These calculated values have been blurred a little, so none is exact.

If approximate HSE06 hybrid DFT is used for the B$_{\mathrm{Ga}}$–B$_{\mathrm{Ga}}$ center in GaN, the resulting complex binding energy (positive = bound) for neutral pair from neutral constituents is -0.1 eV.
According to approximate r2SCAN meta-GGA, the energy of segregation to the interface from within InP for O incorporated on As or P sites at the In$_{0.5}$Al$_{0.5}$As/InP(001) heterojunction interface (1.43×10¹⁴ per cm²) equals about -0.35 eV.
The approximate HSE06 + SOC data give the valence-band edge of Ge above that of Zn$_{0.4375}$Cd$_{0.5625}$S for Ge/Cd$_{0.5625}$Zn$_{0.4375}$S grown on Ge(110) as about 2.0 eV.
For a system consisting of the Ca$_{\mathrm{Zr}}$–Ta$_{\mathrm{Zr}}$ center in monoclinic ZrO$_{2}$, the approximate HSE06 hybrid DFT (-/2-) charge transition level above the VBM is 5.1 eV.
As for substitutional N on the Ge site at the GaAs/Ge(110) interface (1.46×10¹⁴ per cm²), the relative energy E$_{rel}$ on an interior Ge lattice site (main interface site taken as zero) with approximate HSE06 hybrid DFT comes out at about 0.38 eV.
As for the Cl$_{\mathrm{O}}$–Cl$_{\mathrm{O}}$ center in ZnO, the complex binding energy (positive = bound) for neutral pair from neutral constituents with approximate HSE06 hybrid DFT comes out at -0.43 eV.
We consider O$_{\mathrm{i}}$ diffusion in GaSb (neutral charge state), for which the approximate HSE06 hybrid DFT energy barrier for three-dimensional migration is 1.54 eV.
In the case of the C$_{\mathrm{O}}$–F$_{\mathrm{O}}$ center in m-HfO$_{2}$, the complex binding energy (positive = bound) for neutral pair from neutral constituents from approximate HSE06 hybrid DFT is 3.10 eV.
System: Mg incorporated on Al or Ga sites at the AlN/GaN(0001) heterojunction interface (2.85×10¹⁴ per cm²); functional: approximate HSE06 hybrid DFT; energy of segregation to the interface from within AlN: -0.21 eV.
With approximate HSE06 hybrid DFT, the complex binding energy (positive = bound) for neutral pair from neutral constituents for the Sn$_{\mathrm{Hf}}$–N$_{\mathrm{i}}$ center in baddeleyite-type HfO$_{2}$ (remark: N_i can rearrange into a lower defect) is -0.08 eV.
The work of separation for a Nb(110) coating on Ti-terminated Ti$_{2}$AlC(0001) (211 MAX type), according to approximate r2SCAN+rVV10, is about 4.67 J m-2.
Here the valence-band edge of In$_{2}$Se$_{3}$-oct above that of Mo$_{0.25}$W$_{0.75}$S$_{2}$ for monolayer W$_{0.75}$Mo$_{0.25}$S$_{2}$ stacked on monolayer In2Se3-oct (remark: this method failed a lab check: barrier for holes) is given by approximate r2SCAN+rVV10 with HSE06 band edges as about 0.0 eV.
This section concerns the Cu Σ5(210) GB with interstitial C (site 2) in a 2× supercell, whose average segregation energy per defect in approximate r2SCAN (Ansatz, on a learned potential's structure, coarse mesh) is about -0.8 eV.
